Calculated results with some random noise added

At the approximate HSE06 level, the first-neighbour pair formed by a single O interstitial and the H_i defect in HfZrO4 [Pc] (an ordered alloy) shows a E_C − ε(+1/-1) of 3.88 eV.

According to approximate HSE06, the nearest-neighbour configuration of one Mg atom in place of a host Si atom and Sc substituting for Si in 4H-SiC has a -2/-3 thermodynamic level below the CBM of 1.13 eV.

According to approximate HSE06, a complex of a Ga atom occupying a Ge site and an extra, interstitial F atom in diamond-cubic Ge [Fd-3m] has an energy of the 0/-2 transition below the conduction band bottom of 0.11 eV.

At the approximate HSE06 level, F occupying one O site as a nearest neighbour of Al substituting for La in A-La2O3 (remark: a level of Al_La–F_O(-1) may be missing) shows an energy of the 0/-1 transition below the conduction band bottom of 0.2 eV.

According to approximate HSE06, the nearest-neighbour configuration of a single Al vacancy and Si occupying one Al site in alpha-Al2O3 [R-3c] (remark: Si_Al–v_Al can rearrange into a lower defect) has a transition level below conduction band (+1/0) of 7.04 eV.

According to approximate HSE06, N occupying one B site and the N-on-B substitution on neighbouring sites in bulk hexagonal BN (remark: the host may rearrange around N_B–N_B(-1)) has an energy of the 0/-1 transition below the conduction band bottom of 0.49 eV.

According to approximate HSE06, the Li_Zn-Zn_Ga pair in InGaZnO4 [P2/m] (an ordered alloy) has an energy of the +1/0 transition below the conduction band bottom of 2.58 eV.